Task: estimate the ML-DFT-r2SCAN result for crystalline Ta3HfN4 on amorphous Al2O3 (remark: a learned potential made the glass; this method failed a lab check).
Answer: metal gate effective work function 4.72 eV

Task: estimate the ML-DFT-r2SCAN result for crystalline YTiN₂ on an a-HfSiO₄ substrate (remark: a learned potential made the glass; this method failed a lab check).
Answer: metal gate effective work function 3.72 eV

Q: What does ML-DFT-r2SCAN give for Hf₃Al on an a-ZrO₂ substrate (remark: a learned potential made the glass; this method failed a lab check)?
A: The metal gate effective work function is 3.71 eV.

Task: estimate the ML-DFT-r2SCAN result for Hf₃Sb on an a-HfO₂ substrate (remark: a learned potential made the glass; this method failed a lab check).
Answer: metal gate effective work function 3.44 eV